Neural-network predictions for real and hypothetical materials (not first-principles results).

We ran ML-HSE06 on the (010) surface of Ba3Sc10GeO20 [C2/m] (from the bulk band edges) and found that its ionization potential is 6.00 eV.
When amorphous Hf20.3Si7.6Al6.5O65.6 is calculated with ML-r²SCAN (remark: a learned potential made the glass), the static dielectric constant is 12.8.
When Bi3BO6 [Pnma, no. 62] is calculated with ML-r²SCAN, the mean lattice thermal conductivity with one isotope of each element at 300 K by the Boltzmann equation in r2SCAN is 1.27 W/(m K).
When Mg3P4 [Fdd2, no. 43] (at 300 kelvin) is calculated with ML-r²SCAN, the isotopically pure lattice thermal conductivity is 3.7 W/(m K).
We ran ML-r²SCAN+rVV10 on Mn3Fe3Pd8Rh8 [C2/m, no. 12] and found that its shear modulus is 85 GPa.
We ran ML-r²SCAN on a Mo2N/O-terminated diamond(100) Schottky junction and found that its interface energy is -1.97 J/m².
We ran ML-r²SCAN on Mg2Ir4Cu3 [Cmce, no. 64] and found that its estimated band gap is 0.00 eV.
When Mg2MoO4(ThO3) [P21] (at 300 K) is calculated with ML-r²SCAN, the isotopically pure lattice thermal conductivity is 2.20 W/(m K).
When CuCrO3 [P-1] is calculated with ML-r²SCAN+U, the mean electron mass is 3.1 electron masses.
We ran ML-r²SCAN+rVV10 on amorphous germanium-phosphorus-tellurium-selenium (10 at.% Ge, 8 at.% P, 68 at.% Te and 14 at.% Se) (remark: a learned potential made the glass) and found that its Young's modulus is 18.7 GPa.
We ran ML-r²SCAN+rVV10 on P4/mmm TiAl(101) on R-3c InF3(0001) (remark: this method failed a lab check) and found that its work of separation is 2.49 J/m².
When the Mg3Tl4Hg3S8 (311) surface [P21/c, no. 14] is calculated with ML-r²SCAN, the ionization potential is 5.33 eV.
We ran ML-r²SCAN+rVV10 with HSE06 band edges on Pnma NiGe(011) on P4mm PbTiO3(100) (remark: this method failed a lab check) and found that its electron barrier is 0.50 eV.
We ran an ML model of the study of a defect (r²SCAN, against HSE06's band edges) on Ga on Ti's site in PbTiO3 [I4/m] (remark: further charges may be stable) and found that its defect's formation energy in mid-gap, under the growth that favours it is 0.25 eV.
When the crystalline MoNi–ZrO2 interface, with 7 O/nm² at the interface is calculated with ML-r²SCAN (remark: a learned potential made the glass), the unrelaxed work of separation is 2.64 J/m².
When interstitial Al (Al_i) in AgCdAlTe3 [C222, no. 21] (Δμ at the growth limit of lowest defect ΔHf) is calculated with ML-r²SCAN+rVV10 with HSE06 band edges (remark: further charges may be stable), the formation energy with Fermi level in mid gap is 2.83 eV.
We ran ML-r²SCAN on the Nb2Rh2GaAs (001) surface [I-42d, no. 122] (from the bulk band edges) and found that its ionization potential is 4.55 eV.
We ran ML-r²SCAN+rVV10 on amorphous copper-boron-hydrogen (7 at.% Cu, 64 at.% B and 29 at.% H, 2.661 g/cm3) (remark: a learned potential made the glass) and found that its Young's modulus is 393 GPa.
When GaP0.25Sb0.75/In0.5625Al0.4375As0.9375P0.0625 on InP(001) is calculated with ML-HSE06 with spin–orbit coupling (remark: this method failed a lab check), the hole barrier from the first layer into the second is 0.81 eV.
We ran ML-r²SCAN+rVV10 on amorphous silicon-tellurium-sulfur (35 at.% Si, 28 at.% Te and 37 at.% S) (remark: a learned potential made the glass) and found that its density is 2.96 g/cm³.
When a neutral Hg vacancy in Mg2HgTe3 [I-4m2] (Hg-rich) is calculated with ML-r²SCAN+rVV10, the defect formation energy is 2.20 eV.
We ran an ML model of a learned potential on amorphous germanium-silicon-selenium (20 at.% Ge, 18 at.% Si and 62 at.% Se) and found that its density is 3.71 g/cm³.
When a NiSi2/6H-SiC(0001) Schottky junction is calculated with ML-r²SCAN with HSE06 band edges (remark: this method failed a lab check), the electron barrier is 0.82 eV.
When Cmc21 Ca3Ti2O7(100) on P63/mmc WSe2(0001) is calculated with ML-r²SCAN+rVV10 with HSE06 band edges, the valence offset (film less substrate) is -0.61 eV.
We ran ML-r²SCAN on Y solute in W at 900 K and found that its free energy of segregation to grain boundaries is -1.85 eV.
We ran ML-r²SCAN on W solute in Al at 550 K and found that its free energy of segregation to grain boundaries is -0.36 eV.
When amorphous Sr46S32La22 oxide is calculated with ML-r²SCAN (remark: a learned potential made the glass), the formation energy is -3.02 eV/atom.
When a film of ZnO(11-20) (P63mc) on CuRhO2(11-20) (R-3m) is calculated with ML-r²SCAN+rVV10 with HSE06 band edges, the valence offset (film less substrate) is -1.10 eV.
We ran ML-HSE06 with spin–orbit coupling on the Ge/Al0.5Ga0.5As0.5P0.4375Sb0.0625 heterojunction, coherently strained to (001)-oriented Si0.5Ge0.5 (remark: this method failed a lab check) and found that its electron barrier from the first layer into the second is -0.03 eV.
When a (210) slab of silver bromide (AgBr) [Fm-3m, no. 225] (from the bulk band edges) is calculated with ML-HSE06, the ionization potential is 6.49 eV.
When BaHgCuF6 [Aea2, no. 41] is calculated with ML-r²SCAN (remark: without LO-TO splitting), the top optical phonon is 487 cm⁻¹.
We ran ML-r²SCAN+rVV10 on Ru6H16F4N2O4Pd [P-1, no. 2] and found that its mean electron mass is 5.2 electron masses.